| compound | method | interface energy [J/m²] |
|---|---|---|
| MgCu<sub>2</sub> in contact with InGaAs<sub>2</sub> (001) | ML-DFT (r2SCAN) | 0.42 |
| VH2 on β-Ga2O3(001) | ML-DFT (r2SCAN) | 1.23 |
| Ni<sub>3</sub>Ge in contact with 4H-SiC (0001) | ML-DFT (r2SCAN) | 1.24 |
| ScSe on ZnO(000-1) | ML-DFT (r2SCAN) | -3.93 |
| PtTe<sub>2</sub> in contact with BP (001) | ML-DFT (r2SCAN) | 0.96 |
| Mo<sub>3</sub>Si in contact with β-Ga<sub>2</sub>O<sub>3</sub> (100) | ML-DFT (r2SCAN) | 1.31 |
| ScRe<sub>2</sub> in contact with SiGe (001) | ML-DFT (r2SCAN) | 0.29 |
| ZrRu<sub>2</sub> in contact with SiGe (001) | ML-DFT (r2SCAN) | -0.03 |
| AuAl<sub>2</sub> in contact with AlGaN<sub>2</sub> (0001) | ML-DFT (r2SCAN) | 1.07 |
| Ni<sub>3</sub>Ge in contact with CdSe (0001) | ML-DFT (r2SCAN) | 1.07 |
| Er in contact with InP (001) | ML-DFT (r2SCAN) | -3.46 |
| NiSi<sub>2</sub> in contact with AlGaSb<sub>2</sub> (001) | ML-DFT (r2SCAN) | 0.81 |
| Pt3Sn on Cd2SeTe(001) | ML-DFT (r2SCAN) | 0.71 |
| TaPd<sub>3</sub> in contact with c-BN (110) | ML-DFT (r2SCAN) | 3.85 |
| Eu in contact with ZnTe (110) | ML-DFT (r2SCAN) | -3.95 |
| TiNi2Ga on InAs(001) | ML-DFT (r2SCAN) | 0.64 |